# Surrogate-model predictions for materials that may not exist

crystal; space group; case; method; remark; result
film of cubic TaC(100) on tetragonal CdZnTe2(001) [zincblende (100)]; -; -; ML-r2SCAN+rVV10 with HSE06 band edges; this method failed a lab check; electron Schottky barrier 0.6 eV
β-(AlxGa1−x)2O3 (x = 0.25)/β-(AlxIn1−x)2O3 (x = 0.75) heterojunction on a (001) β-Al0.75In0.5Ga0.75O3 substrate; -; -; an ML model of a dielectric-dependent hybrid + spin-orbit coupling; this method failed a lab check; VBO (β-Al0.5Ga1.5O3 relative to β-Al1.5In0.5O3) 0.4 eV
AgCuZnSnTe4; I-4; vanadium dopant on a zinc site; ML-DFT-HSE06; further charges may be stable; transition level ε(+/0) measured from the VBM 0.2 eV
a-Ta2O5/SiGe3 insulator-semiconductor interface; -; -; ML-r2SCAN with hybrid band edges; "a learned potential made the glass; this method failed a lab check"; ΔEc (barrier for electrons) 1.2 eV